# Properties predicted by machine learning for materials that may not exist

MoNi<sub>15</sub>Si<sub>24</sub> (P3m1); ML-r²SCAN; volume 13 Å³ per atom